Approximate values from a learned model for materials that may not exist (not simulated directly).

| formula | functional | remark | formation energy [eV atom⁻¹] |
|---|---|---|---|
| amorphous Al40Ta34Si26 oxide | ML-DFT (r2SCAN) | a learned potential made the glass | -2.99 |
| MgO-La2O3-Y2O3 glass (molar ratio 77.3:12.3:10.4) | ML-DFT (r2SCAN) | a learned potential made the glass | -3.05 |
| Te28As20Ga20Si18Se14 glass | ML-r2SCAN+D3 | a learned potential made the glass | -0.17 |
| S53Ga20Sb18Se9 glass | ML-r2SCAN+D3 | a learned potential made the glass | -0.43 |